| formula | space group | system | method | result |
|---|---|---|---|---|
| magnesium copper oxide MgCuO₂ | Cmcm | - | ML-r2SCAN meta-GGA | maximum sphere-projected spin moment 0.6 μ_B |
| C14H26LiO20S2 | P-1 | - | ML-r2SCAN+rVV10 shifted to the HSE06 gap | birefringence value (Δn) at λ = 589 nm 0.4 |
| CrSbO$_4$ | P2$_1$/c | evaluated at temperature T = 300 K | ML-r2SCAN meta-GGA | coherences' conductivity κ$_C$ as a percentage of total lattice thermal conductivity 1 |
| Na$_3$LiTi$_2$O$_6$ | C2/m | - | ML-r2SCAN meta-GGA | vibrational free energy at 100 K 64 meV atom⁻¹ |